orthorhombic Bi3 La2 Ti1 (Immm, #71) was studied in ML-HSE06 hybrid DFT, where its estimated Eg equals 0.00 eV.